Within ML-DFT (r2SCAN), Bi3GaMnS7 in I4/m is found to have a hole mass of 2.72 m_e.
rhombohedral Al2O3(0001) with a Co2AlSi2(0001) overlayer was studied in ML-r2SCAN+rVV10 with HSE06 band edges (remark: this method failed a lab check), where its electron barrier equals 4.34 eV.
Within ML-r2SCAN+rVV10 with HSE06 band edges, SnO2(100) covered by BaSnO3(110), coincidence cell 2 is found to have a valence offset (film less substrate) of 0.19 eV.
A B(Si) center in Ga4O8Si in C2/m (in the growth that favours it most) was studied in ML-r2SCAN with HSE06 band edges (remark: further charges may be stable), where its formation energy with Fermi level in mid gap equals 1.64 eV.
Within ML-hybrid DFT (HSE06), a V(F) center in F20HfSr6Zr in Cmcm (remark: further charges may be stable) is found to have a transition level above valence band (0/-1) of 8.33 eV.
Ba2O22Pu3Rb2U3 in Amm2 (at 300 K) was studied in ML-DFT (r2SCAN), where its isotopically pure lattice thermal conductivity equals 1.59 W/(m K).
B3LiTa in R-3m was studied in ML-DFT (r2SCAN), where its bulk modulus equals 90 GPa.
Within ML-hybrid DFT (HSE06), a Cl(O) center in cubic hafnium pyrovanadate in Pa-3 (remark: further charges may be stable) is found to have a transition level above valence band (+1/0) of 2.92 eV.
Within ML-DFT (r2SCAN), TbCu4Al8 in R-3 (remark: without LO-TO splitting) is found to have a highest zone-center phonon of 377 cm-1.
Within ML-r2SCAN with HSE06's shift, glassy Ta–Ge–Zr–O (16.8 at.% Ta, 9.5 at.% Ge, 4.3 at.% Zr and 69.5 at.% O) (remark: a learned potential made the glass; this method failed a lab check) is found to have a predicted Tauc gap of 4.93 eV.
Within ML-DFT (r2SCAN), a neutral Pd vacancy in Hf3In3Ni14Pd5 in I-4m2 (Pd-rich) is found to have a formation energy of 1.30 eV.
The (001) surface plane of AsLa5S4 in I4/mmm was studied in ML-DFT (r2SCAN), where its surface energy equals 0.64 J/m2.
Gd2N in P-3m1 was studied in ML-DFT (r2SCAN), where its formation energy equals -1.11 eV/atom.
Within ML-hybrid DFT (HSE06), BrF3ITl2 in P2_1 is found to have a predicted band gap of 1.67 eV.
glassy Al–Si–W–O (23.3 at.% Al, 8.6 at.% Si, 3.9 at.% W and 64.1 at.% O) was studied in ML-r2SCAN with HSE06's shift (remark: a learned potential made the glass; this method failed a lab check), where its predicted Tauc gap equals 4.62 eV.
Within ML-DFT (r2SCAN), glassy Si–La–O–N (28.5 at.% Si, 9.5 at.% La, 43.4 at.% O and 18.6 at.% N) (remark: a learned potential made the glass) is found to have a predicted gap with tail states of 3.38 eV.
Within ML-r2SCAN+rVV10 with HSE06 band edges, P42/mnm Ti2N(110) on I4/mmm OsAl2(001) (remark: this method failed a lab check) is found to have an electron barrier of 0.46 eV.
In3SiTe6 in P-1 was studied in ML-r2SCAN+rVV10, where its mean lattice thermal conductivity with one isotope of each element at 300 K by the Boltzmann equation in r2SCAN equals 0.56 W/(m K).
Within ML-r2SCAN+rVV10 with HSE06 band edges, a Sb(0001) coating on X2 oxyorthosilicate-type Y2SiO5(001) is found to have an electron barrier of 3.79 eV.
Within ML-HSE06 + SOC, the junction between Al0.0625Ga0.9375As0.5P0.0625Sb0.4375 and GaSb on a (001) InP substrate (remark: this method failed a lab check) is found to have a hole barrier from the first layer into the second of -0.51 eV.
the junction between Ga0.375In0.625As and In0.25Al0.5Ga0.25Sb on a (001) Al0.5625Ga0.4375Sb substrate was studied in ML-HSE06 + SOC (remark: this method failed a lab check), where its electron barrier from the first layer into the second equals 1.31 eV.
Interstitial H in Sr2V2O7 in C2/m (in the growth that favours it most) was studied in ML-r2SCAN with HSE06 band edges (remark: further charges may be stable), where its formation energy with Fermi level in mid gap equals 0.25 eV.
α-CoGe2 on AlGaN2(000-1) was studied in ML-r2SCAN with HSE06 band edges (remark: this method failed a lab check), where its electron barrier equals 1.83 eV.
glassy Al–Ba–Sr–O–N (27.4 at.% Al, 15.6 at.% Ba, 4.3 at.% Sr, 36.4 at.% O and 16.4 at.% N) was studied in ML-r2SCAN+rVV10 (remark: a learned potential made the glass), where its Young's modulus equals 80 GPa.
Within ML-DFT (r2SCAN), B3La3O15Rb2Ta2 in P2_1/c is found to have a predicted band gap of 4.09 eV.
Within ML-r2SCANh, SrAl6Cd4SO17 in R3m is found to have a formation energy of -2.49 eV/atom.
Within ML-DFT (r2SCAN), a neutral V(La) center in LaO12Y7 in I2_12_12_1 (La-rich) is found to have a formation energy of 13.29 eV.
glassy Zr–Ba–Nb–O (19.8 at.% Zr, 9.2 at.% Ba, 6.4 at.% Nb and 64.7 at.% O) was studied in ML-DFT (r2SCAN) (remark: a learned potential made the glass), where its static dielectric constant equals 19.2.
Within ML-r2SCAN with HSE06 band edges, a Se(As) center in aktashite (As4Cu6Hg3S12) (remark: further charges may be stable) is found to have a transition level above valence band (+1/0) of 0.43 eV.
Within ML-HSE06 + SOC, AlP/Al0.25Ga0.75As0.8125P0.1875 on GaAs(001) (remark: this method failed a lab check) is found to have an electron barrier from the first layer into the second of 0.61 eV.
a Ni3Sn4(001)/tetragonal GeO2(100) stack was studied in ML-r2SCAN+rVV10 (remark: this method failed a lab check), where its work of separation equals 0.83 J/m².
a film of crystalline Sn on a-HfSiO4 was studied in ML-DFT (r2SCAN) (remark: a learned potential made the glass), where its unrelaxed work of separation equals 0.26 J/m².